Estimates for ideal, clean interfaces

compound  method  work of separation [J/m²]
C2/m Ga2O3(100) on P63/mmc SrCuAs(10-10)  estimated r2SCAN+rVV10  0.67